Properties predicted by machine learning for possibly hypothetical materials (not calculations):

We ran ML-r²SCAN on Zr2IrGe2 (space group C2/m, monoclinic) and found that its interband ε2 (2 eV) is 20.